At the ML-r2SCAN with HSE06's shift level, amorphous Zn52B48 oxide (remark: a learned potential made the glass; this method failed a lab check) shows an estimated Tauc optical gap of 4.18 eV.